Surrogate-model predictions for known or invented materials (not calculations).

Calculations on La-ended La2SiO5(010) (X1 oxyorthosilicate structure) with a Mo(110) overlayer with ML-r2SCAN+rVV10 (remark: this method failed a lab check) yield an interfacial cleavage energy of 1.34 J/m². With ML-r2SCAN+rVV10, we obtain for LiTaO3(11−20) (lithium niobate structure) with a Sb(0001) overlayer (remark: this method failed a lab check) an interfacial cleavage energy of 0.35 J/m².